Machine-learning estimates, not calculations

- I-42d CuGaS2(110) on R-3 MnTiO3(10-14): surrogate r2SCAN+rVV10 work of separation per unit area 0.92 J/m^2
- TiN(100) (Fm-3m)/MoSi2(101) (I4/mmm) interface: surrogate r2SCAN+rVV10 work of separation per unit area 1.71 J/m^2
- Li2Te(110) (Fm-3m)/Ca4Sb2O(001) (I4/mmm) interface: surrogate r2SCAN+rVV10 work of separation per unit area 0.39 J/m^2
- Ag(111)/Al2SiO5(101): surrogate r2SCAN+rVV10 (remark: this method failed a lab check: a work of adhesion's change between two substrates) interface separation energy 0.55 J/m^2